Estimates from a network trained on simulations for real and hypothetical materials.

Within ML-r2SCAN+rVV10 with HSE06 band edges, 1L phosphorene in contact with PtTe$_{2}$ (remark: this method failed a lab check) is found to have a φ$_{Bn}$ of 0.5 eV.
the GaAs$_{0.875}$Sb$_{0.125}$/GaAs$_{0.625}$P$_{0.375}$ heterojunction, coherently strained to (001)-oriented In$_{0.3125}$Ga$_{0.6875}$As was studied in ML-HSE06 + SOC (remark: this method failed a lab check), where its conduction band discontinuity ΔE$_{c}$ (positive if higher in the second layer) equals 0.2 eV.
Within ML-r2SCAN+rVV10, Pd(111) on HfSi$_{2}$(111) (C49 type) (remark: this method failed a lab check) is found to have a work of interfacial separation per unit area of 4.2 J/m^2.
The (101) surface of Ta4Au5 [I4/m] was studied in ML-r²SCAN, where its vacuum work function equals 4.6 eV.
Within ML-r2SCAN+rVV10, Ba3SrAg8Se8 [P-3m1] (remark: without LO-TO splitting) is found to have a top zone-centre optical mode of 186 1/cm.
CoAl(110) on SiO$_{2}$(001) (α-cristobalite structure) was studied in ML-r2SCAN+rVV10 (remark: this method failed a lab check), where its work of interfacial separation per unit area equals 2.0 J/m^2.
ScTi$_{2}$Rh$_{2}$ [I4/mmm, No. 139] was studied in ML-r²SCAN, where its predicted band gap equals 0.0 eV.
Within ML-HSE06 + SOC, the In$_{0.875}$Al$_{0.125}$As/In$_{0.5625}$Al$_{0.4375}$As$_{0.5625}$P$_{0.4375}$ heterojunction, coherently strained to (001)-oriented AlSb (remark: this method failed a lab check) is found to have a conduction band discontinuity ΔE$_{c}$ (positive if higher in the second layer) of 0.5 eV.
The dilute limit of Ca doping in W [Im-3m, No. 229] was studied in ML-r²SCAN, where its ΔH$_{sol}$ (elemental solute reference) equals 3.9 eV.
tetragonal BaTiO$_{3}$(210) grown on rhombohedral AlF$_{3}$(0001) was studied in ML-r2SCAN+rVV10 with HSE06 band edges, where its valence band discontinuity ΔE$_{v}$ (positive if higher in the film) equals 4.7 eV.
LiMnTiO4 [P222] was studied in ML-r²SCAN, where its orientation-averaged linear expansion coefficient α(300 K) equals 12 ppm/K.
P42/mnm TiO2(110) on Fm-3m Na2O(111) was studied in ML-r2SCAN+rVV10 (remark: this method failed a lab check), where its interface separation energy equals 0.6 J/m^2.
A tungsten-for-tantalum substitution (W$_\text{Ta}$) in hexagonal perovskite Ba$_{5}$Ta$_{4}$O$_{15}$ was studied in ML-r2SCAN with HSE06 band edges (remark: further charges may be stable), where its (1+/0) CTL above the VBM equals 3.8 eV.
Within ML-HSE06, a cobalt-for-aluminum substitution (Co$_\text{Al}$) in ordered AgAlSe$_{1.5}$S$_{0.5}$ [C2, No. 5] (remark: further charges may be stable) is found to have a (0/1-) CTL above the VBM of 0.5 eV.
amorphous Fe67B18Pt15 was studied in ML-r²SCAN (remark: a learned potential made the glass; the modulus is about 15% above a fully relaxed glass's), where its Young's modulus (Y) equals 150 GPa.
Within ML-r²SCAN, N-terminated diamond(001) contacted by TaB$_{2}$ is found to have an interfacial energy of 2.6 J/m^2.